Surrogate-model predictions

ML-HSE06 predicts that the N_Si-C_i complex in SiGe, ordered as zinc blende (the real alloy is random) (remark: shallow levels aren't counted) has a transition level above valence band (+1/0) of 0.22 eV. ML-HSE06 predicts that the nearest-neighbour pair of Ta on the Ga sublattice and substitutional Zn on the Ga site in zinc-blende GaP (remark: shallow levels aren't counted) has an energy of the +1/0 transition above the valence band top of 1.13 eV.